Estimated by a model fitted to DFT

Q: What does ML-HSE06 give for Mg on Ce's site next to Mn on Ce's site in ceria (CeO2) in Fm-3m?
A: The binding energy (attraction positive) for Mg_Ce(+1) + Mn_Ce(+2) → Mg_Ce–Mn_Ce(+3) is 0.45 eV.

Task: estimate the ML-predicted HSE06 result for As substituting for Al next to interstitial F in rhombohedral LaAlO3 in R-3c.
Answer: binding energy at E_F = the conduction band's bottom 0.1 eV

Task: estimate the ML-r2SCAN result for Sn(i)(+2) in TiO2 (anatase).
Answer: rate-limiting migration barrier 1.22 eV

Task: estimate the ML-estimated HSE06 result for a nearest-neighbor pair of an O_i interstitial and a P atom occupying an O site in alpha-quartz SiO2 in P3221 (remark: shallow levels aren't counted).
Answer: location of ε(0/-1) above the valence band edge 4.72 eV

Q: What does ML-estimated HSE06 give for a Co_i interstitial beside a Be_C substitution in 4H-SiC?
A: The neutral binding energy is 4.04 eV.

Task: estimate the ML-estimated HSE06 result for Ag on Hf's site next to Na on Hf's site in polar orthorhombic HfO2.
Answer: binding energy (positive if they attract) (Ag_Hf(-1) + Na_Hf(-1) → Ag_Hf–Na_Hf(-2)) 0.97 eV

Task: estimate the estimated HSE06 result for a nearest-neighbor pair of interstitial F and Si on the W site in 2H-WSe2 in P63/mmc.
Answer: charge-neutral pair binding energy 0.34 eV

Task: estimate the estimated r2SCAN result for the -1 state of I interstitial in quartz-type GeO2.
Answer: kinetic barrier to long-range diffusion 0.35 eV

Q: What does surrogate HSE06 give for a nearest-neighbor pair of interstitial N and N replacing an O atom in HfZrO4 in Pc (an ordered alloy)?
A: The complex binding energy with E_F at the conduction band's bottom is -0.03 eV.

Q: What does ML-estimated HSE06 give for the nearest-neighbour pair of Ca substituting for Zr and Co at an interstitial site in monoclinic ZrO2 in P21/c?
A: The defect-pair binding energy for Ca_Zr(-2) + Co_i(0) → Ca_Zr–Co_i(-2) is 0.39 eV.

Task: estimate the estimated r2SCAN result for B(i) [-1] in rhombohedral LiTaO3.
Answer: activation energy for migration 1.26 eV

Task: estimate the surrogate HSE06 result for the 1NN complex of the As_In substitutional defect with P at a site normally held by In in zinc-blende InP (remark: shallow levels aren't counted).
Answer: depth of the +3/+2 level below the CBM 1.21 eV

Task: estimate the ML-estimated HSE06 result for the Se_O substitutional defect paired with a single In atom replacing Mg at nearest-neighbour distance in MgO in Fm-3m (remark: shallow levels aren't counted).
Answer: ε(+1/0) above the valence band maximum 5.94 eV

Task: estimate the ML-predicted HSE06 result for a Lu_Ga substitution paired with substitutional Sc on the Ga sublattice in zinc-blende GaAs.
Answer: pair binding energy at total charge 0 -0.02 eV

Task: estimate the ML-predicted HSE06 result for a nearest-neighbor pair of Mn substituting for Sn and Li on the Sn site in rutile SnO2 in P42/mnm (remark: shallow levels aren't counted).
Answer: transition level above valence band (+1/0) 0.59 eV

Q: What does ML-estimated HSE06 give for the 1NN complex of a single H interstitial with Na on the Y sublattice in bixbyite Y2O3?
A: The neutral-state association energy is 5 eV.

Task: estimate the ML-HSE06 result for a single Cu interstitial in the first coordination shell of the H interstitial in 2H-MoS2 in P63/mmc.
Answer: fixed-charge binding energy (q = 0) 1.21 eV

Task: estimate the ML-HSE06 result for a nearest-neighbor pair of Sn on the B site and Si on the N site in hexagonal BN (remark: shallow levels aren't counted).
Answer: thermodynamic charge transition level (-1/-2) from the valence band 4.74 eV

Q: What does ML-predicted HSE06 give for C on the O sublattice and substitutional As on the Ga site side by side in β-Ga2O3?
A: The binding energy of the complex formed via As_Ga(+2) + C_O(+2) → As_Ga–C_O(+4) is -0.12 eV.

Q: What does ML-estimated HSE06 give for Mo on the In site beside Be on the In site in bixbyite In2O3?
A: The pair binding energy for a Fermi level at the host's own trapped hole's level is -0.29 eV.

Q: What does ML-predicted HSE06 give for Be at an interstitial site in the first coordination shell of a single Co interstitial in α-Al2O3 in R-3c?
A: The binding energy of the +1 complex is 0.98 eV.

Q: What does surrogate HSE06 give for C substituting for Se next to an empty Se lattice site in zinc-blende ZnSe in F-43m?
A: The energy lowering upon pairing, C_Se(-2) + v_Se(+2) → C_Se–v_Se(0) is 1.62 eV.

Q: What does estimated r2SCAN give for Cr migration by the interstitial mechanism in CaF2 in Fm-3m (fluorite-type, charge +3)?
A: The kinetic barrier to long-range diffusion is 2.4 eV.

Q: What does ML-predicted HSE06 give for the O_i defect immediately neighbouring N at a site normally held by Si in zinc-blende SiGe (an ordered alloy) (remark: shallow levels aren't counted)?
A: The transition level above valence band (+1/0) is 0.35 eV.